# Output of a DFT surrogate for possibly hypothetical materials

crystal, space group, case, functional, result
trigonal Ba₃Fe₃VSi₂O₁₄, #150, T = 300 K, ML-r2SCAN+U, isotopically pure lattice thermal conductivity 2.0 W/(m K)
monoclinic YSb₁₅O₂₄, #6, T = 300 K, ML-r2SCAN, isotopically pure lattice thermal conductivity 1.0 W/(m K)
monoclinic Nb₂AlTl₅SeS₁₂, #9, temperature: 300, ML-r2SCAN, mean lattice thermal conductivity with one isotope of each element at 300 K by the Boltzmann equation in r2SCAN 0.27 W/(m K)
triclinic La₄Zr₃O₁₂, #2, -, ML-r2SCAN, mean lattice thermal conductivity with one isotope of each element at 300 K by the Boltzmann equation in r2SCAN 5 W/(m K)